Surrogate-model predictions

Q: What does ML-predicted r2SCAN+rVV10 give for a NbRh<sub>3</sub> (111)/ZrAl<sub>3</sub> (001) junction?
A: The work of separation is 4.64 J/m².

Q: What does ML-predicted r2SCAN+rVV10 give for Fddd TiSi2(010) on R-3m RbHoSe2(10-14) (remark: this method failed a lab check: work of separation)?
A: The work of separation is 0.74 J/m².

Task: estimate the ML-predicted r2SCAN+rVV10 result for Li (110) on HfSiO<sub>4</sub> (101) (remark: this method failed a lab check: a work of adhesion's change between two substrates).
Answer: work of separation 1.86 J/m²

Q: What does ML-predicted r2SCAN+rVV10 give for a LaZn (110)/Ni (100) junction?
A: The work of separation is 3.49 J/m².

Task: estimate the ML-predicted r2SCAN+rVV10 result for Sr (111) on PtCoO<sub>2</sub> (11−20) (remark: this method has passed no lab check, and failed one on pairs that react).
Answer: work of separation 2.77 J/m²

Q: What does ML-predicted r2SCAN+rVV10 give for a bcc W (110)/Pt<sub>3</sub>Ge<sub>2</sub> (100) junction?
A: The work of separation is 4.24 J/m².

Task: estimate the ML-predicted r2SCAN+rVV10 result for a TiRe (110)/Th (111) junction.
Answer: work of separation 3.76 J/m²

Q: What does ML-predicted r2SCAN+rVV10 give for a ScRh<sub>3</sub> (100)/PrAlO<sub>3</sub> (01-12) junction (remark: this method failed a lab check: work of separation)?
A: The work of separation is 1.96 J/m².

Task: estimate the ML-predicted r2SCAN+rVV10 result for Pm-3m Sc3InN(100) on Pnnm CaBr2(010) (remark: this method failed a lab check: work of separation).
Answer: work of separation 0.63 J/m²

Task: estimate the ML-predicted r2SCAN+rVV10 result for a Mo<sub>2</sub>C (010)/TiAl (001) junction.
Answer: work of separation 5.05 J/m²

Task: estimate the ML-predicted r2SCAN+rVV10 result for a Ta<sub>2</sub>N (0001)/Ti<sub>3</sub>O (10-10) junction.
Answer: work of separation 4.45 J/m²

Q: What does ML-predicted r2SCAN+rVV10 give for Fm-3m Ag(111) on Pnma K2SO4(100) (remark: this method failed a lab check: work of separation)?
A: The work of separation is 0.25 J/m².